Estimated by a model fitted to DFT

## tetragonal SrTiO3 [I4/mcm], C at a site normally held by Ti immediately neighbouring Sc occupying one Ti site
ML-predicted HSE06 results
energy lowering upon pairing, C_Ti(0) + Sc_Ti(-1) → C_Ti–Sc_Ti(-1): 0.02 eV

## diamond-cubic Ge [Fd-3m], Zn on Ge's site next to interstitial Fe
ML-HSE06 results
remark: shallow levels aren't counted
(0/-1) level measured from the valence band maximum: 0.21 eV

## β-Ga2O3, Be on the Ga site next to Re at a Ga site
estimated HSE06 results
association energy for Be_Ga(-1) + Re_Ga(+2) → Be_Ga–Re_Ga(+1): 0.96 eV

## silicon, Pt_Si-Co_i pair
ML-estimated HSE06 results
energy released by the reaction Pt_Si(0) + Co_i(+1) → Pt_Si–Co_i(+1): 0.63 eV

## monoclinic ZrO2, interstitial Na beside Ta in place of one Zr atom
surrogate HSE06 results
association energy for Ta_Zr(0) + Na_i(+1) → Ta_Zr–Na_i(+1): 0.15 eV

## zinc-blende GaSb [F-43m], C on Ga's site next to Si on Sb's site
ML-estimated HSE06 results
complex binding energy with E_F at the valence band's top: 0.36 eV

## crystalline InGaZnO4, with Ga and Zn ordered in rows, complex of As replacing an O atom and a V_O vacancy
ML-HSE06 results
binding energy (attraction positive) for As_O(+1) + v_O(+2) → As_O–v_O(+3): 0.27 eV

## cassiterite (SnO2), Ge_Sn-Ti_Sn pair
ML-predicted HSE06 results
binding energy (positive if they attract) (Ge_Sn(+1) + Ti_Sn(+1) → Ge_Sn–Ti_Sn(+2)): -0.06 eV

## sapphire (Al2O3), nearest-neighbor pair of titanium substituting for aluminum and arsenic replacing an aluminum atom
surrogate HSE06 results
remark: shallow levels aren't counted
transition level above valence band (0/-2): 5.88 eV

## diamond, Ga_C substitution paired with the C vacancy
ML-predicted HSE06 results
remark: shallow levels aren't counted
0/-1 charge-state transition energy above the VBM: 1.46 eV

## rock-salt MgO, complex of a sulfur atom occupying an oxygen site and a hydrogen atom at an interstitial site
ML-estimated HSE06 results
remark: shallow levels aren't counted
position of the +3/+1 level above the VBM: 0.09 eV

## bixbyite In2O3, substitutional Mn on the In sublattice paired with an In vacancy
estimated HSE06 results
binding energy for Mn_In(0) + v_In(0) → Mn_In–v_In(0): 0.63 eV

## 4H-SiC [P63mc], O_C-Sb_C complex
surrogate HSE06 results
binding energy (Fermi level at the conduction band's bottom): 1.38 eV

## h-BN [P6_3/mmc, No. 194], tin-on-boron substitution complexed with the vanadium interstitial
surrogate DFT-HSE06 results
association energy (neutral defects, positive means attraction): 3.32 eV

## molybdenite (MoS2) [P63/mmc], Co_i interstitial beside a Mn_Mo substitution
ML-predicted HSE06 results
remark: shallow levels aren't counted
transition level above valence band (+1/0): 0.32 eV

## o-HfO2 [Pca21], Ta at a site normally held by Hf and K at an interstitial site on neighbouring sites
estimated HSE06 results
binding energy of the neutral pair: 1.17 eV

## wurtzite GaN [P63mc], Ta_Ga-N_i pair
ML-predicted HSE06 results
binding energy (positive if they attract) (between neutral defects): 2.24 eV

## α-quartz SiO2, Ba_Si-Ge_Si complex
ML-predicted HSE06 results
binding energy (positive if they attract) (between neutral defects): 0.56 eV

## zinc-blende ZnS, Ga_Zn-Si_Zn pair
surrogate HSE06 results
stabilization energy of the pair in Ga_Zn(+1) + Si_Zn(+2) → Ga_Zn–Si_Zn(+3): -0.71 eV

## β-Si3N4, complex of a single Re atom replacing Si and C occupying one N site at nearest-neighbour separation
ML-predicted HSE06 results
remark: shallow levels aren't counted
CBM-referenced depth of ε(+1/0): 3.92 eV

## hexagonal La2O3, Cd replacing a La atom beside B in place of one La atom
ML-predicted HSE06 results
binding energy associated with B_La(+1) + Cd_La(-1) → B_La–Cd_La(0): 0.54 eV

## zinc-blende GaAs [F-43m], O_As-Se_As complex
ML-HSE06 results
binding energy when E_F lies at the valence band's top: -0.15 eV

## C-type Sc2O3, F on O's site next to Na on Sc's site
ML-predicted HSE06 results
energy released by the reaction F_O(+1) + Na_Sc(-2) → F_O–Na_Sc(-1): 1 eV

## Hf0.5Zr0.5O2 in hafnia's polar orthorhombic form, with Hf and Zr in alternate (001) planes, Mg_Hf-S_O pair
ML-estimated HSE06 results
remark: shallow levels aren't counted
+4/+2 level, VBM-referenced: 1.51 eV